Within ML-r2SCAN, GaMn8Nb3 [P3m1, #156] is found to have a largest sphere-integrated spin magnetic moment of 2.9 Bohr magnetons. CrKTl2H6 [Fm-3m, #225] was studied in ML-r²SCAN+U, where its Θ_CW equals 8 K. Zn2GaTaN4 [I-4] was studied in ML-r²SCAN + spin-orbit coupling, where its conduction-band spin splitting Δ_c equals 0 meV. VCrB3WO8 [P212121] was studied in ML-r²SCAN+U, where its maximum on-site magnetic moment equals 2.7 Bohr magnetons. Within ML-r²SCAN+U, Mg2In6SiMo2O16 [P2_1, #4] is found to have a vibrational free energy F_vib at T = 1000 K of -211 meV atom⁻¹. Within ML-r²SCAN+rVV10, HfTlLiCl6 [P-31c, #163] is found to have an E_CB2 − E_CB1 of 0.0 eV. Substitutional Sb on the S site (Sb_{S}) in Mg4Te3S [Pmm2, #25] was studied in ML-r²SCAN+rVV10, against HSE06's band edges, where its depth of the deepest CTL from the closest band edge equals 1.2 eV. IrRh5Ti2 [Amm2, #38] was studied in ML-r2SCAN, where its L* equals 84. NMoO2 [Pnma, #62] was studied in ML-r2SCAN, where its bulk resistivity times mean free path along the axis where the product is largest equals 227 ×10⁻¹⁶ Ω m². Within ML-r2SCAN, LuThSi2 [C2/c] is found to have a C13 of 58 GPa. Within ML-r2SCAN, Y3Au4Ge2 [C2/m] is found to have a quasi-static Q_LSPR (−ε_1/ε_2) at 633 nm of 0.2. P on In's site in In2SbP [P-4m2] was studied in ML-DD-RSH-CAM (remark: further charges may be stable), where its transition level ε(+/0) measured down from the CBM equals 0.0 eV. ZnLi6O4 [P4_2/nmc, #137] was studied in ML-r²SCAN + spin-orbit coupling, where its conduction-band spin splitting Δ_c equals 0 meV. Within ML-r2SCAN, Zn2Ca3Si2 [C2/m, #12] is found to have a C13 of 28 GPa. PdMgLa2O6 [P2_1/c, #14] was studied in ML-PBEsol+U, where its α_el equals 19 Å³ per formula unit. Within ML-r2SCAN, a neutral Ga vacancy (V_{Ga}) in GaMg [Cmcm, #63] is found to have a change in total supercell magnetisation on introducing a vacancy of 0.00 Bohr magnetons. Within ML-r2SCAN, Ni32In4CrZnMn2 [P4/mmm, #123] is found to have an rms electron group velocity at E_F of 2.6 ×10⁵ m/s. Within ML-r²SCAN+rVV10 and PBEsol+U, SbSnSe2I [Pmna, #53] is found to have an IR intensity summed over all modes of 2431 km/mol. SnAgIr2La [P4/nmm, #129] was studied in ML-r2SCAN, where its interband part of Im ε(ω) at a photon energy of 1.25 eV equals 28. Ruddlesden–Popper Rh2Sr3O7 was studied in ML-r2SCAN, where its ratio of bulk modulus to shear modulus equals 2.4. Within ML-r²SCAN+rVV10, Sr3Si2P4 [C2/c, #15] is found to have a vibrational free energy F_vib at T = 1000 K of -337 meV atom⁻¹. Within ML-r2SCAN, Ga2RuNiY [I-4m2, #119] is found to have a C11 of 169 GPa. Ru3SrGe [P4/nmm, #129] was studied in ML-r2SCAN, where its longitudinal speed of sound equals 4.7 km s⁻¹. RhPtZn3Ca2 [Pmma, #51] was studied in ML-r2SCAN, where its C44 equals 31 GPa.